Estimates, from a fitted model

For each compound: ML-estimated Young's modulus [GPa]; ML-estimated bulk modulus [GPa]; ML-estimated Debye temperature [K]; ML-estimated heat of formation [eV/atom]
Cs3Te1.5AuS0.5 | 15.8 13.7 97.7 -1.0
HfB2Pt2 | 186 251 252 -0.73
EuSiNb4N4 | 307 210 468 -1.2
ZnGa3N | 104 83 307 -0.06
Ta0.72Mo0.28 | 201 210 287 -0.11
Cu2Si2Pd | 152 143 353 -0.27
CoAlCu2 | 197 154 449 -0.21
Ca9Nd4Sn3S3N4 | 107 67 328 -1.4
Ti0.54Ta0.187Nb0.033V0.24C | 479 266 763 -0.8
LaPr4LuNi2O11 | 181 148 389 -3.2
TiMn3AlN | 232 158 528 -0.63
Ta1.05Hf1.95 | 84 115 152 -0.05
InTaS4 | 57 42.9 229 -0.9
ZrSc18V3Sb6P | 122 80 346 -0.74
RuCr2 | 248 235 464 0.03
HfNbTaRhZrC5 | 364 263 516 -0.70
VGa2 | 185 110 409 -0.21
Si2Pd (I4/mcm, no. 140) | 129 141 360 -0.32
HfNbTaTiHC5 | 403 245 597 -0.67
Hf2Gd6Yb2Ta2O21 | 210 159 410 -3.7
Ti0.64W0.36C | 522 299 747 -0.73
NdSiBO5 | 191 151 571 -3.3
SrCd2H7S8P | 28.2 22.5 234 -0.57
TaH2 | 176 185 394 -0.16